Machine-learning estimates (not calculations):

Within ML-DD-RSH-CAM, antisite Li on the Zn sublattice in Li2ZnGa6GeSe5 (P-1, no. 2) (remark: further charges may be stable) is found to have an acceptor ionization energy (0/1−) of 0.2 eV.

Within ML-r2SCAN meta-GGA, Y4NiGe8 (Pmm2, no. 25) is found to have a ħω_p of 4.1 eV.

Within ML-HSE06 on a learned potential's paths, O migration by the vacancy mechanism in SiO2 (Pbca) (charge: -2, path: the easiest) is found to have a migration energy ΔE_m of 1.2 eV.

amorphous Al10Se68Te22 was studied in ML-r²SCAN+rVV10 (remark: a learned potential made the glass), where its modulus of elasticity in tension equals 17 GPa.

Nb3Rh8Pd5 (C2/m, no. 12) was studied in ML-r2SCAN meta-GGA, where its G equals 108 GPa.

The (110) surface of BaBeVF9 (I4122) (from the bulk band edges) was studied in ML-r2SCAN meta-GGA, where its ionization energy equals 10.1 eV.

Within ML-r2SCAN meta-GGA, Zn5Si2Rh2S8 (P42mc) (at 300 K) is found to have a k_L (no isotope scattering) of 9 W m⁻¹ K⁻¹.

Within ML-HSE06 hybrid DFT, C5H4ClNO (Fdd2) is found to have a predicted band gap of 4.3 eV.

Within ML-r²SCAN with HSE06 band edges, the WIr3/α-Ga2O3(0001) interface (remark: this method failed a lab check) is found to have a Φ_Bn of 1.2 eV.

Within ML-r²SCAN with HSE06's shift, a-Si–Ba–Mg–O–N (27.1 at.% Si, 5.3 at.% Ba, 5.3 at.% Mg, 57.3 at.% O and 5 at.% N) (remark: a learned potential made the glass; this method failed a lab check) is found to have a predicted optical band gap E_g from the Tauc plot of 6.0 eV.

Sb on the Si site in Os2Si3 (osmium sesquisilicide) (Pbcn, no. 60) was studied in ML-r²SCAN with HSE06 band edges (remark: further charges may be stable), where its ε(1+/0) − E_v equals 1.4 eV.

The (001) surface of Fe3PdB2 (P-1) was studied in ML-r2SCAN meta-GGA, where its DFT-r2SCAN adsorption energy of atomic oxygen equals -0.5 eV.

BaZnGeS5 (Fmmm, no. 69) was studied in ML-r2SCAN meta-GGA, where its G equals 16 GPa.

Within ML-r²SCAN+rVV10, the (130) surface of YZn (Cmcm, no. 63) is found to have a workfunction of 3.5 eV.

Within ML-r2SCAN meta-GGA, CaGa2Rh2 (I4/mmm) is found to have a ħω_p of 3.6 eV.

The (102) surface of YSc22Hg10Rh26 (P21/m, no. 11) was studied in ML-r2SCAN meta-GGA, where its workfunction equals 3.9 eV.

Rb2Th2C5N10 (Pa-3, no. 205) was studied in ML-r2SCAN meta-GGA, where its formation energy equals -0.8 eV per atom.

Ba5OSe4 (P63/m, no. 176) was studied in ML-HSE06 hybrid DFT, where its predicted band gap equals 3.0 eV.

Within ML-r2SCAN meta-GGA, amorphous SiO2/HfO2 with an oxide layer of 50% Dy and 50% Gd (remark: a learned potential made the glass; this method failed a lab check; the HfO2 is largely crystalline) is found to have a ΔV_T of -0.42 V.

bilayer TiS was studied in ML-r²SCAN+rVV10 (remark: this method failed a lab check), where its work of separation equals 0.46 J/m^2.

AcLaMoO6 (P312, no. 149) was studied in ML-r2SCAN meta-GGA, where its predicted band gap equals 2.8 eV.

Within an ML model of the study of adsorption in HSE06+D4 (starting from r²SCAN's structures), the (110) surface of CaPdZn2Ge (Imm2) is found to have a HSE06-D4 adsorption energy of OH of -1.2 eV.

La6Sn2Ge (Amm2, no. 38) was studied in ML-r2SCAN meta-GGA, where its ħω_p equals 1.6 eV.

Within ML-r2SCAN meta-GGA, FeNbSi metallic glass (atomic ratio Fe:Nb:Si = 51:29:20) (remark: a learned potential made the glass; the modulus is about 15% above a fully relaxed glass's) is found to have a modulus of elasticity in tension of 157 GPa.

Within ML-r²SCAN+U, Mg28MnFeCu2O32 (P3m1, no. 156) is found to have a formation energy of -2.8 eV per atom.

Within ML-r2SCAN meta-GGA, a-La31.6Al4.4B4O60 (remark: a learned potential made the glass) is found to have a low-frequency dielectric constant of 23.

amorphous Bi45Te30Pb25 oxide was studied in ML-r2SCAN meta-GGA (remark: a learned potential made the glass), where its low-frequency dielectric constant equals 23.

Co2(TeO3)Br2 (P21/m, no. 11) (calculated at 300 K) was studied in ML-r²SCAN+U+rVV10, where its k_L (no isotope scattering) equals 2.2 W m⁻¹ K⁻¹.

a-Ga–Hf–Zn–O (28 at.% Ga, 7.1 at.% Hf, 4.3 at.% Zn and 60.6 at.% O) was studied in ML-r2SCAN meta-GGA (remark: a learned potential made the glass), where its low-frequency dielectric constant equals 13.

RbPbIO6 (P312, no. 149) was studied in ML-HSE06 hybrid DFT, where its total (electronic + ionic) dielectric constant equals 7.

Within ML-r2SCAN meta-GGA, the (100) surface of Sr5Al3F19 (I4/m) is found to have an ionization energy of 8.4 eV.

Within ML-r2SCAN meta-GGA, Ta2Cr3Si (P63/mmc) is found to have a G of 148 GPa.